Estimates for ideal, clean interfaces

| Crystal | Theory | Remark | Work of separation [J/m²] |
|---|---|---|---|
| I4/mmm TiGa3(001) on P6/mmm TaB2(0001) | ML-r2SCAN+rVV10 | - | 4.61 |
| Li2Te(110) covered by SiC2N4(100) | ML-r2SCAN+rVV10 | - | 1.19 |
| P42/mnm MnO2(110) on P-3m1 HfSe2(0001) | ML-r2SCAN+rVV10 | - | 0.37 |
| BaSe(100) covered by MgCN2(01-12) | ML-r2SCAN+rVV10 | - | 0.37 |
| Pm-3m ZrRu(110) on C2/m Ga2O3(100) | ML-r2SCAN+rVV10 | this method failed a lab check: work of separation | 1.74 |
| AgCoO2(0001) covered by CuBSe2(110) | ML-r2SCAN+rVV10 | - | 1.25 |
| PbS(110) covered by trigonal SiO2(01-11) | ML-r2SCAN+rVV10 | - | 0.59 |
| Ti5Si4(001) covered by YB2(10-11) | ML-r2SCAN+rVV10 | - | 3.74 |
| NiS(02-21) covered by Ir2P(111) | ML-r2SCAN+rVV10 | - | 2.43 |
| P63/m Ca5P3O12F(11-20) on I4/mmm Bi2O2Se(112) | ML-r2SCAN+rVV10 | - | 0.81 |
| K2Pt(111) covered by HfW2(111) | ML-r2SCAN+rVV10 | this method failed a lab check: work of separation | 2.24 |
| Nd2O2Te(103) covered by Fe3Al2Si4(010) | ML-r2SCAN+rVV10 | this method failed a lab check: work of separation | 1.45 |
| KO(111) covered by W2C(010) | ML-r2SCAN+rVV10 | this method failed a lab check: work of separation | 0.65 |
| Ni3N(11-21) covered by PdHg(101) | ML-r2SCAN+rVV10 | - | 2.71 |
| I4/mmm NbGa3(101) on Pm-3m HfRu(110) | ML-r2SCAN+rVV10 | - | 3.73 |
| SrMg2N2(0001) covered by FeAs2(101) | ML-r2SCAN+rVV10 | - | 1.28 |